Output of a DFT surrogate for possibly hypothetical materials (not calculations)

ML-r²SCAN+rVV10 predicts that the (11-20) surface of La2ZrO5 (R-3m) has an ionization energy of 5.3 eV.
ML-r²SCAN+rVV10 predicts that B2 SmRh(111) deposited on orthorhombic TiSi(001), fit 3 (remark: this method failed a lab check) has a work of separation of 3.4 J/m².
ML-r²SCAN+rVV10 predicts that BaSrSnAs2 (Cmc21) has an electron effective mass of 0.4 electron masses.
ML-r2SCAN meta-GGA gives amorphous Ge51Al44Y5 oxide (remark: a learned potential made the glass) a formation energy of -2.6 eV/atom.